AlRhCa₂ (Amm2, orthorhombic) by ML-r²SCAN → minimum reflectance of the dip 50.2 %
HgIn₂TcBa (Imm2, orthorhombic) by ML-r²SCAN → minimum reflectance of the dip 45.5 %
Bi₄Sc₅P (I4/m, tetragonal) by ML-r²SCAN+rVV10 → minimum reflectance of the dip 42.7 %
NiRu₄Hf₅ (P4/mmm, tetragonal) by ML-r²SCAN → minimum reflectance of the dip 43.1 %
Cu₄Ag₂P (I4/mmm, tetragonal) by ML-r²SCAN → minimum reflectance of the dip 44.6 %
NbRh₃ (Fm-3m, cubic) by ML-r²SCAN → minimum reflectance of the dip 61.7 %
DyPt3Si2 (Imma) by ML-r²SCAN → minimum reflectance of the dip 39.1 %
TaPt6Cu5 (Cmmm) by ML-r²SCAN → minimum reflectance of the dip 56.0 %
CaHfIr4 (F-43m) by ML-r²SCAN → minimum reflectance of the dip 63.7 %
Pt₄LaBa (C222₁, orthorhombic) by ML-r²SCAN → minimum reflectance of the dip 45.1 %
CuCo₂Y (P4/mmm, tetragonal) by ML-r²SCAN → minimum reflectance of the dip 51.8 %
Zr₃GeO (Cmcm, orthorhombic) by ML-r²SCAN → minimum reflectance of the dip 43.9 %
Pd₂NiMg₃ (P4/mmm, tetragonal) by ML-r²SCAN → minimum reflectance of the dip 50.9 %
PtRh₄Zr₂ (C2/m, monoclinic) by ML-r²SCAN → minimum reflectance of the dip 52.2 %
Ga₆Cu₃Ca₂ (P-62m, hexagonal) by ML-r²SCAN → minimum reflectance of the dip 53.5 %
GaZn₂PdSc₄ (R-3m, rhombohedral) by ML-r²SCAN → minimum reflectance of the dip 40.4 %
Ca₆SeZn₅ (Cmmm, orthorhombic) by ML-r²SCAN → minimum reflectance of the dip 42.5 %
Rh₂Pt₃Pd₂Mn₄Ti₃ (F-43m, cubic) by ML-r²SCAN → minimum reflectance of the dip 48.2 %
MnNi₂ScC (P4/mmm, tetragonal) by ML-r²SCAN → minimum reflectance of the dip 42.4 %
Pt₄Rh₂W (C2/m, monoclinic) by ML-r²SCAN → minimum reflectance of the dip 67.6 %
La2MgInGa4Rh4 (I4mm) by ML-r²SCAN → minimum reflectance of the dip 45.3 %
Fe₄B₄RuW (C2/m, monoclinic) by ML-r²SCAN → minimum reflectance of the dip 49.5 %
MnMg2Pt (F-43m) by ML-r²SCAN → minimum reflectance of the dip 45.0 %
PdFe₅Sc₆ (Immm, orthorhombic) by ML-r²SCAN → minimum reflectance of the dip 39.7 %